Machine-learning estimates, not calculations

Q: What does ML-r2SCAN+rVV10 give for Fd-3m SrPd2(111) on Fm-3m Li2Te(111) (remark: this method failed a lab check: work of separation)?
A: The work of interfacial separation is 0.96 J/m2.

Task: estimate the ML-r2SCAN+rVV10 result for Fd-3m Ge(110) on P2_13 RuGe(110).
Answer: work of interfacial separation 2.31 J/m2

Q: What does ML-r2SCAN+rVV10 give for I-42d ZnGeAs2(100) on Fd-3m MgAl2O4(100)?
A: The work of interfacial separation is 1.5 J/m2.

Task: estimate the ML-r2SCAN+rVV10 result for Pm-3m SrMg(110) on P-3m1 CaMg2N2(10-11) (remark: this method failed a lab check: work of separation).
Answer: work of interfacial separation 0.79 J/m2

Q: What does ML-r2SCAN+rVV10 give for Cr(110) on MoN(10−11) (δ-MoN structure) (remark: this method has passed no lab check, and failed one on pairs that react)?
A: The work of separation (WoS) is 4.02 J/m2.

Q: What does ML-r2SCAN+rVV10 give for P6/mmm NbB2(10-11) on Pm-3m MgPd(110)?
A: The work of interfacial separation is 2.76 J/m2.

Q: What does ML-r2SCAN+rVV10 give for Fm-3m Pd(111) on Pm-3m YbIn(111)?
A: The work of interfacial separation is 3.56 J/m2.

Q: What does ML-r2SCAN+rVV10 give for Pm-3m TmTl(100) on P6/mmm BaAg5(11-21)?
A: The work of interfacial separation is 2.11 J/m2.